| Compound | Space group | Case | Functional | Remark | Result |
|---|---|---|---|---|---|
| Ag2 Br6 Te1 | R-3 | - | ML-HSE06 | - | predicted band gap 2.84 eV |
| Ge1 Rh2 V1 | Pmmn | - | ML-r²SCAN | - | plasma frequency 2.72 eV |
| C15 Mn46 Si1 Zr4 | C2/m | - | ML-PBEsol | - | shear modulus 116 GPa |
| Al8 Mn4 Sc1 | P1 | - | ML-r²SCAN | - | shear modulus 75 GPa |
| Ba3 S6 Sb2 | R-3c | - | ML-r²SCAN | - | shear modulus 14.0 GPa |
| Ge2 Ho1 Rh2 | I4/mmm | - | ML-r²SCAN | 4f levels left out | predicted band gap 0.00 eV |
| LaOBr(001) with a HfTe2(0001) overlayer | - | - | ML-r²SCAN+rVV10 with HSE06 band edges | this method failed a lab check | electron barrier 2.24 eV |
| Ga2 Ir1 Ru1 Sr1 | I-4m2 | - | ML-r²SCAN | - | resistivity at 300 K 29.3 μΩ cm |
| Pt2Ga3 | P-3m1 | Ga and Pt on each other's sites, charge: 0 | ML-r²SCAN | - | energy to exchange two nearby atoms 1.74 eV |
| V3Ge/Ge(100) Schottky contact | - | - | ML-r²SCAN | - | interface energy 1.09 J/m² |
| As4 Co1 Pd1 | P2/m | - | ML-r²SCAN | - | shear modulus 71 GPa |
| Fe-Si-B glass (23 at.% Si and 12 at.% B, balance Fe) | - | - | ML-r²SCAN | a learned potential made the glass | density 6.66 g/cm³ |
| Cu2 Rb1 S4 V1 | Ama2 | Si_V defect, under the most favorable growth conditions for the defect | ML-r²SCAN with HSE06 band edges | further charges may be stable | formation energy with Fermi level in mid gap 0.43 eV |
| Ca2Pd | Pnma | - | ML-r²SCAN | - | plasma frequency 2.92 eV |
| Co7 Sc9 Sn14 | Fm-3m | - | ML-r²SCAN | - | bulk modulus 92 GPa |
| Cd12 O7 Se7 Si1 | P2_1/c | carriers: electrons | ML-HSE06 with spin-orbit coupling where it matters, over all directions | - | electron effective mass 0.174 m_e |
| Ba2 Ge3 Si1 | Imm2 | (010) slab | ML-r²SCAN+rVV10 | - | work function 2.96 eV |
| Cs1 Na1 S4 Sb2 | C2 | - | ML-HSE06 | - | predicted band gap 2.28 eV |
| Te-Ge-Ga-Si glass (39 at.% Ge, 14 at.% Ga and 6 at.% Si, balance Te) | - | - | an ML model of a learned potential | - | density 5.06 g/cm³ |
| Si7 V1 | P-6m2 | - | ML-r²SCAN | - | plasma frequency 2.79 eV |
| glassy ZnO-HfO2-GeO2-SnO2 (molar ratio 56:29:9:6) | - | - | ML-r²SCAN+rVV10 | a learned potential made the glass | density 6.92 g/cm³ |
| La15Ti2In6Rh13 | I213 | - | ML-r²SCAN | - | resistivity at 300 K 215 μΩ cm |
| BeCN2 | I-4m2 | Cr on Be's site | ML-r²SCAN with HSE06 band edges | further charges may be stable | transition level above valence band (0/-1) 3.71 eV |
| Pb-doped Pd at 500 K | - | - | ML-r²SCAN | - | free energy of segregation to grain boundaries -0.35 eV |
| Na1 O4 Si1 Y1 | Pnma | (101) slab | ML-r²SCAN+U | - | surface energy 1.18 J/m2 |
| NaSbO3 | R-3 | - | ML-vdW-DF3-opt2 | - | predicted band gap 2.83 eV |
| RuO2(110)/single-layer phosphorene junction | - | - | ML-r²SCAN+rVV10 | - | unrelaxed work of separation 2.14 J/m² |
| AgBi2S3Cl | P21/m | S on Cl's site, in the growth that favours it most | ML-r²SCAN+rVV10 with HSE06 band edges | further charges may be stable | formation energy with Fermi level in mid gap 0.16 eV |
| Cd2 O4 Pd1 | Pbam | - | ML-r²SCAN | - | electronic permittivity 7.35 |
| CuCrO2(1-102) with a hexagonal MoTe2(0001) overlayer | - | - | ML-r²SCAN+rVV10 with HSE06 band edges | - | valence offset (film less substrate) 0.49 eV |
| Gd1 Hf1 O3 | Pnma | gadolinium diffusion via vacancies, ion charge: 3, path: the easiest | ML-HSE06 on a learned potential's paths | - | migration barrier 2.66 eV |
| Bi2 Pb3 Rh1 | Cmcm | (131) slab | ML-r²SCAN+rVV10 | - | surface energy 0.57 J/m2 |